Estimated by a model fitted to DFT

Rh(001) deposited on N-ended Ta2N(0001) | ML-estimated r2SCAN+rVV10 (remark: this method has passed no lab check, and failed one on pairs that react) | work of separation 3.39 J/m²
bct In(001)/tetragonal GeO2(100) | ML-estimated r2SCAN+rVV10 (remark: this method failed a lab check: work of separation) | work of separation 0.44 J/m²
orthorhombic ScGe(111)/hexagonal NbSi2(0001) | ML-estimated r2SCAN+rVV10 | work of separation 2.58 J/m²
I-42d SiO2(001) on Fm-3m ThO2(111) | ML-estimated r2SCAN+rVV10 | work of separation 2.26 J/m²
Pm-3m LiTl(100) on P-3m1 SiTe2(0001) | ML-estimated r2SCAN+rVV10 | work of separation 1.47 J/m²
Y(0001) deposited on NbB(111) | ML-estimated r2SCAN+rVV10 (remark: this method has passed no lab check, and failed one on pairs that react) | work of separation 3.27 J/m²
I4/mmm In(101) on I4/mcm SrS2(001) | ML-estimated r2SCAN+rVV10 (remark: this method failed a lab check: work of separation) | work of separation 1.08 J/m²
P-3m1 ZrTe2(0001) on Fm-3m TaN(100) | ML-estimated r2SCAN+rVV10 | work of separation 1.03 J/m²
hexagonal Ti(10-10)/orthorhombic HfSi2(010) | ML-estimated r2SCAN+rVV10 | work of separation 4.79 J/m²
hexagonal NiSb(10-11)/B1 KF(100) | ML-estimated r2SCAN+rVV10 (remark: this method failed a lab check: work of separation) | work of separation 0.56 J/m²
tetragonal CuAl2(110)/hexagonal AuSn(10-10) | ML-estimated r2SCAN+rVV10 | work of separation 1.67 J/m²
hexagonal TiSe(10-10)/monoclinic HfO2(10-1) | ML-estimated r2SCAN+rVV10 (remark: this method failed a lab check: work of separation) | work of separation 1.25 J/m²